At the ML-DFT (r2SCAN) level, ZrGa$_{3}$ (space group #63) shows a volume-normalized absorption cross section of a small nanosphere in water (700–1350 nm) of 3.89 μm²/μm³. According to ML-r2SCAN+rVV10, Ni$_{29}$Te$_{4}$ (space group #111) has an absolute DOS spin polarization at E$_{F}$ of 65.0 %. According to ML-DFT (r2SCAN), CaIr$_{2}$P$_{2}$ (space group #154) has a vibrational contribution to the free energy at 200 K of 24.4 meV per atom. At the ML-DFT (r2SCAN) level, TaHf$_{3}$Ru$_{4}$ (space group #47) shows an unscreened Drude ħω_p of 4.40 eV. According to ML-r2SCAN+rVV10 and r2SCAN, YAuSe$_{2}$ (space group #31) has an α$_{h}$ of 1.39. At the ML-DFT (r2SCAN) level, ScHfZnAl (space group #99) shows an interband imaginary permittivity ε″ at 5 eV of 6.76. According to ML-r2SCAN with HSE06 band edges, a vacancy on the tellurium sublattice (VTe) in Zn$_{2}$TeS (space group #122) (growth conditions giving the lowest defect formation energy) (remark: further charges may be stable) has an E$_{form}$ at the VBM (q = +1) of 1.46 eV. At the ML-r2SCAN+rVV10 level, a TlGe$_{4}$N$_{2}$H$_{4}$Cl$_{2}$(20$\bar{1}$) slab (space group #12) shows an isotropic surface stress f (tensile positive) of 0.09 N/m. At the ML-r2SCAN+rVV10 shifted to the HSE06 gap level, CsBiGeSe$_{4}$ (space group #19) shows an estimated absorption onset relative to the band gap of 0.141 eV. According to ML-DFT (r2SCAN), LaMgIn$_{7}$Pt$_{7}$ (space group #139) has a λ at the reflectance dip of 473 nm. At the ML-DFT (r2SCAN) level, Sc$_{4}$GaGe$_{3}$ (space group #25) shows a stiffness coefficient c$_{66}$ of 99.0 GPa. According to ML-DFT (r2SCAN), Ti$_{3}$Sn$_{3}$Ge$_{2}$As$_{4}$P (space group #63) has an interband imaginary permittivity ε″ at 0.75 eV of 33.4. At the ML-r2SCAN+U and HSE06 level, C$_{14}$H$_{16}$O$_{4}$S (space group #2) shows a normal-incidence reflectance below the band gap of 0.0595. According to ML-r2SCAN+rVV10 and r2SCAN, GeMo$_{3}$Se$_{4}$S$_{4}$ (space group #156) has a polaron-renormalized electron effective mass of 0.57 m0. According to ML-DFT (r2SCAN), TaNb$_{3}$B$_{4}$O$_{16}$ (space group #2) has a splitting of the top two valence bands of 0.103 eV. At the ML-r2SCAN+rVV10 with HSE06 band edges level, a cubic ZrRh$_{3}$(111)/hexagonal Al$_{5}$C$_{3}$N(0001) Schottky contact (remark: this method failed a lab check) shows a Schottky barrier Φ$_{p}$ of 1.64 eV.